Learned estimates of DFT results for possibly hypothetical materials

We ran ML-r2SCAN on Mn3NiSb3 in No. 62 and found that its abs(P(EF)) is 14.1 %.
When Sc6Si in P-1 is calculated with ML-r2SCAN, the arithmetic mean of the phonon frequencies is 183 cm^-1.